A fitted model's guesses for known or invented materials (not calculations):

| Formula | Space group | Case | Theory | Defect formation energy [eV] |
|---|---|---|---|---|
| Ba3TiSe5 | I4/mcm | neutral vacant Ba site (VBa), Ba-rich | ML-r2SCAN+rVV10 | 6.13 |
| Ag3Cd2In3Se8 | P-4 | neutral Se vacancy, Se-rich | ML-r2SCAN+rVV10 | 2.09 |
| Ho2IrGe | Amm2 | neutral Ho vacancy, Ho-rich | ML-r²SCAN | 3.57 |
| Si4ON5H | Cm | neutral vacant O site (VO), O-rich | ML-r²SCAN | 5.12 |